Machine-learning estimates, not calculations

We ran estimated hybrid DFT (HSE06) on the Be–Se complex (Be(C)–Se(C)) in 3C-SiC in No. 216 and found that its association energy (E_F at midgap, positive = bound) is 1.61 eV.
We ran ML-hybrid DFT (HSE06) on the Na–Sb complex (Na(Mo)–Sb(Mo)) in 2H-MoS2 in No. 194 (remark: shallow levels aren't counted) and found that its (-/2-) charge transition level above the VBM is 0.4 eV.
We ran estimated hybrid DFT (HSE06) on the Y–vacancy complex (Y(Hf)–Va(Hf)) in HfZrO4 in No. 7 (ordered alloy phase) and found that its association energy (neutral pair from neutral constituents, positive = bound) is 0.86 eV.
When the Hf–Si complex (Hf(O)–Si(Hf)) in m-HfO2 is calculated with surrogate hybrid DFT (HSE06), the association energy (Hf(O)²⁻ + Si(Hf)²⁻ ⇌ (Hf(O)–Si(Hf))⁴⁻, positive = bound) is 1.94 eV.
When the chromium interstitial paired with iron replacing cerium in ceria (CeO₂) in Fm3̄m is calculated with estimated hybrid DFT (HSE06) (remark: shallow levels aren't counted), the (+/0) charge transition level above the VBM is 2.34 eV.
We ran ML-predicted hybrid DFT (HSE06) on the S–H complex (S(O)–H(i)) in bixbyite In2O3 in No. 206 (remark: shallow levels aren't counted) and found that its (5+/3+) charge transition level above the VBM is 0.53 eV.
When the Re–Te complex (Re(Ga)–Te(N)) in GaN is calculated with ML-hybrid DFT (HSE06) (remark: shallow levels aren't counted), the (2+/+) charge transition level above the VBM is 1.81 eV.
When the B–Te complex (B(C)–Te(C)) in cubic diamond (C) is calculated with ML-hybrid DFT (HSE06), the association energy (B(C)⁻ + Te(C)⁰ ⇌ (B(C)–Te(C))⁻, positive = bound) is 0.62 eV.
We ran ML-predicted hybrid DFT (HSE06) on Br migration by the interstitial mechanism in TiO2 in P42/mnm (rutile, charge +3) and found that its migration barrier is 1.21 eV.
We ran estimated DFT (r2SCAN) on Nb migration by the vacancy mechanism in BeO in P63mc (wurtzite, on Be's site, paired with a vacancy of Be, charge +1) and found that its migration barrier is 2.66 eV.
We ran ML-DFT (r2SCAN) on Fe hopping between interstitial positions in ZnSe (neutral charge state) and found that its migration barrier is 0.61 eV.
When the Cl–Ni complex (Cl(O)–Ni(i)) in cuprite (Cu2O) is calculated with ML-estimated hybrid DFT (HSE06) (remark: shallow levels aren't counted), the (2+/+) charge transition level above the VBM is 0.17 eV.